Machine-learning estimates, not calculations

ML-predicted HSE06 predicts that a vacancy of O next to interstitial N in monoclinic HfO2 has a binding energy (positive if they attract) (v_O(+2) + N_i(-1) → v_O–N_i(+1)) of 2.39 eV.
ML-HSE06 gives the As_Si-Cu_i pair in diamond cubic Si (space group Fd-3m) a neutral-state association energy of 0.43 eV.